BaO2 (C2/c), F on O's site by ML-r2SCAN with HSE06 band edges (remark: further charges may be stable) → ε(+/0) − Ev 1.15 eV
Cu4SrRaO8 (Cmmm), temperature: 300 by ML-r2SCAN → average LTC at 300 K excluding isotope scattering, from r2SCAN Boltzmann transport calculations 11.2 W/mK
B5CN4 (Immm) by ML-r2SCAN → ΔEf -0.98 eV per atom
HfUC2 (P4/nmm), neutral C vacancy, C-rich by ML-r2SCAN → defect formation enthalpy ΔHf 1.82 eV
RbCs2BO3 (Cmcm) by ML-HSE06 → high-frequency dielectric constant ε∞ 2.69
film of Gd3BiO3(100) on Rb2S(110) by ML-r2SCAN+rVV10 (remark: this method failed a lab check) → W_sep 0.76 J/m2
Pt3Ge5 (Pmn21) by ML-r2SCAN → bulk resistivity at room temperature 35.0 μΩ cm
vanadium arsenide (P-6m2), (10-13)-oriented surface by ML-r2SCAN → E_surf 1.81 J/m2
phosphorus (Cmce), isolated Sn solute atom by ML-r2SCAN+rVV10 → dissolution energy from the elemental solute 0.92 eV
C4H4O6Pd (R32) by ML-r2SCAN+rVV10 → shear elastic modulus 9.7 GPa
V2TaTi2B6 (R3m) by ML-r2SCAN → plasma energy ħω_p 3.47 eV
hexagonal Co(0001)/Cu2ZnGeTe4(001) interface by ML-r2SCAN+rVV10 with HSE06 band edges (remark: this method failed a lab check) → Ec − EF at the interface 0.11 eV